Machine-learning estimates, not calculations

Within ML-HSE, a Co–Cr defect pair (Co_i–Cr_i) in Ge-I is found to have a binding energy of the complex (neutral defects, positive = bound) of 0.47 eV.
Vacancy-mediated P diffusion on the O sublattice in polar orthorhombic HfO2 (singly positive) was studied in ML-estimated r²SCAN, where its migration barrier equals 1.65 eV.
An As–Cu defect pair (As_Si–Cu_i) in 3C-SiC (space group F-43m) was studied in surrogate HSE (remark: shallow levels aren't counted), where its (2+/0) transition level above the valence band equals 1.67 eV.
Within ML-predicted HSE, Bi migration by the interstitial mechanism in SrTiO3 (space group I4/mcm) (tetragonal, charge +3) is found to have a migration barrier of 1.41 eV.
Be interstitial migration in zinc-blende ZnS (doubly positive) was studied in surrogate HSE, where its migration barrier equals 0.81 eV.
An As–Ni defect pair (As_C–Ni_i) in cubic diamond (C) was studied in estimated HSE, where its binding energy of the complex ((As_C–Ni_i) (q = +1) from As_C (q = +1) + Ni_i (q = 0), positive = bound) equals 0.18 eV.
A Na–O defect pair (Na_i–O_i) in alpha-Al2O3 (space group R-3c) was studied in ML-predicted HSE, where its binding energy of the complex (E_F at the CBM, positive = bound) equals 0.61 eV.
Within surrogate HSE, a vacancy of Ge next to interstitial Cl in rutile GeO2 (space group P42/mnm) is found to have a binding energy of the complex ((Va_Ge–Cl_i) (q = -3) from Va_Ge (q = -4) + Cl_i (q = +1), positive = bound) of 4 eV.
Within surrogate r²SCAN, vacancy-mediated Sn diffusion on the Ta sublattice in WC-type TaN is found to have a migration barrier of 3.58 eV.
A Ti–vacancy defect pair (Ti_Y–Va_Y) in cubic Y2O3 was studied in ML-estimated HSE (remark: shallow levels aren't counted), where its (2+/+) double donor level above the valence band equals 0.69 eV.
Within surrogate HSE, a La–W defect pair (La_Zr–W_Zr) in monoclinic ZrO2 is found to have a binding energy of the complex ((La_Zr–W_Zr) (q = +2) from La_Zr (q = 0) + W_Zr (q = +2), positive = bound) of 0.37 eV.
Within surrogate HSE, O on Se's site next to O on Se's site in 2H-WSe2 (space group P63/mmc) is found to have a binding energy of the complex ((O_Se–O_Se) (q = 0) from O_Se (q = 0) + O_Se (q = 0), positive = bound) of 0.16 eV.
Within surrogate HSE, a Mo–N defect pair (Mo_In–N_i) in bixbyite In2O3 is found to have a binding energy of the complex ((Mo_In–N_i) (q = +1) from Mo_In (q = +2) + N_i (q = -1), positive = bound) of 1.86 eV.
An Al–Co defect pair (Al_Ti–Co_i) in rutile (TiO2) was studied in surrogate HSE, where its binding energy of the complex ((Al_Ti–Co_i) (q = -1) from Al_Ti (q = -1) + Co_i (q = 0), positive = bound) equals 0.25 eV.
Within estimated HSE, a F–I defect pair (F_N–I_N) in sinoite (Si2N2O) (remark: shallow levels aren't counted) is found to have a (4+/2+) transition level above the valence band of 1.71 eV.
A F–Y defect pair (F_Sb–Y_Ga) in zinc-blende GaSb (space group F-43m) was studied in ML-predicted HSE, where its binding energy of the complex ((F_Sb–Y_Ga) (q = -2) from F_Sb (q = -2) + Y_Ga (q = 0), positive = bound) equals 1.16 eV.
C interstitial migration in zinc-blende ZnSe (singly negative) was studied in ML-HSE, where its migration barrier equals 1.03 eV.
Within ML-HSE, a Li–Si defect pair (Li_i–Si_i) in c-Si is found to have a binding energy of the complex ((Li_i–Si_i) (q = +1) from Li_i (q = +1) + Si_i (q = 0), positive = bound) of 0.66 eV.
C on O's site next to a vacancy of O in HfSiO4 (space group I41/amd) was studied in ML-estimated HSE (remark: shallow levels aren't counted), where its (6+/4+) transition level above the valence band equals 1.79 eV.
C on Ga's site next to Sc on Ga's site in beta-Ga2O3 (space group C2/m) was studied in ML-predicted HSE (remark: shallow levels aren't counted), where its (2+/+) double donor level above the valence band equals 0.5 eV.
A Lu–Cu defect pair (Lu_Si–Cu_i) in alpha-quartz SiO2 (space group P3_221) was studied in ML-HSE, where its binding energy of the complex ((Lu_Si–Cu_i) (q = +1) from Lu_Si (q = 0) + Cu_i (q = +1), positive = bound) equals 2.3 eV.
C interstitial migration in garnet Y3Al5O12 (doubly negative) was studied in ML-estimated r²SCAN, where its migration barrier equals 1.32 eV.
Within ML-predicted HSE, a Sn–Zr defect pair (Sn_Si–Zr_Si) in β-Si3N4 (space group P6_3/m) is found to have a binding energy of the complex ((Sn_Si–Zr_Si) (q = +1) from Sn_Si (q = 0) + Zr_Si (q = 0) + h⁺, positive = bound) of -0.09 eV.
A Si–Mn defect pair (Si_Ga–Mn_i) in zinc-blende GaAs was studied in estimated HSE (remark: shallow levels aren't counted), where its (2+/+) double donor level above the valence band equals 0.52 eV.